Machine-learning estimates, not calculations

ZrRu (100) (Pm-3m)/Nb4N5 (001) (I4/m) / ML-r²SCAN+rVV10 / separation work 3.49 J/m2
LuRh2 (111) (Fd-3m)/CoSi2 (111) (Fm-3m) / ML-r²SCAN+rVV10 / separation work 4.36 J/m2